ML-r²SCAN+U and HSE06 gives CuCr2O6 (Amm2) an absolute value of the hydrostatic piezoelectric modulus dh of 2.02 pC/N.
ML-r²SCAN shifted to the HSE06 gap predicts that orthorhombic CrS4Sr (Pnma) has an ideal solar cell efficiency η (thickness L = 0.5 μm, direct absorption) of 25.8 %.
ML-r2SCAN meta-GGA predicts that tetragonal Cs2H8SrZr (I-4) has a mh (∥ ab) of 4.7 m_e.
ML-r2SCAN meta-GGA gives tetragonal Fe3Rh (P42/mnm) a lowest bare plasma energy over all polarisations of 4.92 eV.